{"compound": "Na2Hg3Ge2Se8", "space_group": "C2/m", "method": "ML-DD-r2SCANH with spin-orbit coupling", "minimum direct energy gap less the fundamental gap with the dielectric-dependent hybrid DD-r²SCANH [eV]": 0.082}
{"compound": "Lu₆Y₄S₁₅", "space_group": "No. 12", "method": "ML-DD-r2SCANH with spin-orbit coupling", "minimum direct energy gap less the fundamental gap with the dielectric-dependent hybrid DD-r²SCANH [eV]": 0.137}